| compound | space group | functional | result |
|---|---|---|---|
| C<sub>3</sub>Lu<sub>2</sub>N<sub>6</sub> | Immm | ML-DFT (r2SCAN) | effective mass of the electron polaron 2.17 m_e |
| AgAl<sub>2</sub>Cu<sub>9</sub> | Pmmn | ML-DFT (r2SCAN) | σ<sub>abs</sub>/V for a small spherical nanoparticle in water at λ = 700–1350 nm 1.11 μm²/μm³ |